Values estimated by a neural network for possibly hypothetical materials (not calculations):

| crystal | theory | remark | result |
|---|---|---|---|
| ErLaO₃/GaN interface | ML-r2SCAN with hybrid band edges | a learned potential made the glass; this method failed a lab check; 4f levels left out | conduction band offset (CBO, ErLaO₃ relative to GaN) 1.57 eV |
| Pr₀.₅La₀.₅O₀.₉₁N₀.₃₉/GaN interface | ML-r2SCAN with hybrid band edges | a learned potential made the glass; this method failed a lab check; 4f levels left out | conduction band offset (CBO, Pr₀.₅La₀.₅O₀.₉₁N₀.₃₉ relative to GaN) 0.49 eV |
| MgN₀.₁O₀.₈₆/4H-SiC interface | ML-r2SCAN with hybrid band edges | a learned potential made the glass; this method failed a lab check | conduction band offset (CBO, Mg₁O₀.₈₆N₀.₁ relative to 4H-SiC) -0.79 eV |
| Ta₀.₆Sc₀.₄O₂.₁/Ge interface | ML-r2SCAN with hybrid band edges | a learned potential made the glass; this method failed a lab check | conduction band offset (CBO, Ta₀.₆Sc₀.₄O₂.₁ relative to Ge) 2.07 eV |
| La₀.₉Lu₀.₁O₀.₉₁N₀.₃₉/4H-SiC interface | ML-r2SCAN with hybrid band edges | a learned potential made the glass; this method failed a lab check | conduction band offset (CBO, La₀.₉Lu₀.₁O₀.₉₁N₀.₃₉ relative to 4H-SiC) -0.45 eV |
| amorphous Ta0.6Si0.4O2.3 on monolayer WS2 | ML-r2SCAN with hybrid band edges | a learned potential made the glass; this method failed a lab check | conduction band offset (CBO, Ta₀.₆Si₀.₄O₂.₃ relative to WS₂) 0.87 eV |
| La₀.₇Er₀.₃O₁.₅/ML MoS₂ interface | ML-r2SCAN with hybrid band edges | a learned potential made the glass; this method failed a lab check; 4f levels left out | conduction band offset (CBO, La₀.₇Er₀.₃O₁.₅ relative to MoS₂) 3.67 eV |
| amorphous Nb2O5 on monolayer MoTe2 | ML-r2SCAN with hybrid band edges | a learned potential made the glass; this method failed a lab check | conduction band offset (CBO, Nb₂O₅ relative to MoTe₂) -0.29 eV |
| Nb₀.₆Ge₀.₄O₂.₃/Si interface | ML-r2SCAN with hybrid band edges | a learned potential made the glass; this method failed a lab check | conduction band offset (CBO, Nb₀.₆Ge₀.₄O₂.₃ relative to Si) 0.58 eV |
| Be₀.₉Ti₀.₁O₁.₁/Si interface | ML-r2SCAN with hybrid band edges | a learned potential made the glass; this method failed a lab check | conduction band offset (CBO, Be₀.₉Ti₀.₁O₁.₁ relative to Si) 1.58 eV |
| Sc₀.₆B₀.₄O₁.₅/GaN interface | ML-r2SCAN with hybrid band edges | a learned potential made the glass; this method failed a lab check | conduction band offset (CBO, Sc₀.₆B₀.₄O₁.₅ relative to GaN) 2.66 eV |
| Hf₂As₂O₉/ML MoS₂ interface | ML-r2SCAN with hybrid band edges | a learned potential made the glass; this method failed a lab check | conduction band offset (CBO, Hf₂As₂O₉ relative to MoS₂) 1.58 eV |